Estimated by a model fitted to DFT

| Formula | Symmetry | System | Method | Result |
|---|---|---|---|---|
| In0.5Ga0.5As, with In and Ga in alternate (001) planes (the real alloy is mostly random) | - | complex of one Sn atom in place of a host In atom and interstitial Ni at nearest-neighbour separation | ML-HSE06 | binding energy when E_F lies at the valence band's top -0.17 eV |
| wurtzite GaN | - | Ti in place of one Ga atom beside a Cd_Ga substitution | estimated HSE06 | binding energy at E_F = mid-gap 0.66 eV |
| diamond-cubic Ge | - | extra K atom between lattice sites paired with the Ag-on-Ge substitution at nearest-neighbour distance | estimated HSE06 | pair binding energy for a Fermi level at the conduction band's bottom 0.82 eV |
| fluorite CaF2 | - | Y in place of one Ca atom beside Al in place of one Ca atom | estimated HSE06 | binding energy (positive if they attract) (Al_Ca(-1) + Y_Ca(+1) → Al_Ca–Y_Ca(0)) 0.9 eV |
| rutile GeO2 | - | N on O's site next to W on Ge's site | ML-HSE06 | neutral complex dissociation energy 2.11 eV |
| 2H-MoS2 | P63/mmc | nearest-neighbour pair of the O interstitial and Sn at a site normally held by Mo | ML-estimated HSE06 | binding energy with pair and constituents neutral 0.05 eV |
| A-type La2O3 | - | nearest-neighbor pair of a Li_i interstitial and As substituting for La | ML-HSE06 | defect-pair binding energy for As_La(0) + Li_i(+1) → As_La–Li_i(+1) 0.46 eV |
| HfSiO4 | I41/amd | vacancy of Si next to interstitial Co | ML-HSE06 | binding energy at E_F = the valence band's top 2.17 eV |
| bixbyite In2O3 | - | Ge substituting for In next to interstitial N | ML-estimated HSE06 | pair binding energy at total charge +3 -0.26 eV |
| Cu2O | Pn-3m | K on Cu's site next to interstitial vanadium (V, which isn't a vacancy) | ML-estimated HSE06 | pair binding energy (positive means attraction) for Fermi level at the valence band maximum 0.2 eV |
| HfO2 | Pca21 | Nb on Hf's site next to S on O's site | ML-HSE06 | equilibrium binding energy at the conduction band's bottom 0.84 eV |
| wurtzite ZnO | - | N occupying one O site immediately neighbouring an extra N atom between lattice sites | ML-HSE06 | binding energy in the neutral charge state 1.48 eV |
| w-AlN | - | nearest-neighbour configuration of substitutional Br on the N site and the Co_i defect | estimated HSE06 | binding energy, neutral complex from neutral partners 0.66 eV |
| alpha-Al2O3 | R-3c | Li in place of one Al atom beside F in place of one O atom | ML-predicted HSE06 | pair binding energy (F_O(+1) + Li_Al(+1) → F_O–Li_Al(+2)) 0.37 eV |
| low quartz (SiO2) | - | substitutional Br on the O site adjacent to Zr at a site normally held by Si | ML-estimated HSE06 | binding energy of the +2 complex 1.04 eV |
| zinc-blende GaAs | F-43m | Y on Ga's site next to interstitial Ni | ML-predicted HSE06 | neutral-state association energy 0.16 eV |